Machine-learning estimates for materials that may not exist (not simulated directly).

[ML-RPBE] orthorhombic LaCo₂GeN (Cmcm), (112) surface: adsorption energy of O by RPBE = -0.83 eV